# ML estimates for real and hypothetical materials (not simulated directly)

Fr2LiLuIn2Br12 [P3, #143] by ML-r²SCAN with spin–orbit coupling => valence spin splitting 11.4 meV
Sn2ZnO6 [P-31m] by ML-r²SCAN => estimated least direct gap with spin-orbit coupling 0.7 eV
ZrIrBi [P1, #1] by ML-r²SCAN+rVV10 => universal anisotropy index 0.10
La4Ge2O7Se3 [I4_1/amd, #141], Zr_La center, under the most favorable growth conditions for the defect by ML-r²SCAN with HSE06 band edges (remark: further charges may be stable) => formation energy with Fermi level at valence band top (charge +1) 0.3 eV
KLuMg6Se2S6 [R-3m, #166] by ML-HSE => volume 23 Å³/atom
Ag2PtI6 [P-31m] by ML-r²SCAN shifted to the HSE06 gap with spin–orbit coupling => onset of direct absorption at 1 per μm 1.4 eV
SrMn4GaIr2W [R3m, #160] by ML-r²SCAN => net magnetic moment 0.00 μB/atom
AgZrZn2 [P4/mmm, #123] by ML-r²SCAN => resistivity times mean free path 12 ×10⁻¹⁶ Ω m²
K2O2 [Immm, #71] by ML-HSE => electronic polarisability 4.7 Å³ per formula unit
Pd8Sn2S [P6_3/m, #176] by ML-r²SCAN => highest plasma frequency 4.2 eV
TiVMoPd [F-43m] by ML-r²SCAN => spin polarisation at Fermi level 42 %
NH4Be2(TlO3)F2 [R3, #146] by ML-r²SCAN+rVV10 and r²SCAN => largest harvesting figure 1.5 GPa
Ca2TeF2 [P-3m1, #164] by ML-r²SCAN+rVV10 => estimated least direct gap with spin-orbit coupling 2.4 eV
HoFe2SiC [Cmcm, #63] by ML-r²SCAN => resistivity times mean free path 32 ×10⁻¹⁶ Ω m²
La2(TeO3)3 [P1, #1] by ML-r²SCAN with spin–orbit coupling => r2SCAN gap with the coupling 3.5 eV
La3Be5Zn8Co3Rh3 [R-3m, #166] by ML-r²SCAN => absorption of a small sphere in water (700 to 1350 nm) 4.6 μm²/μm³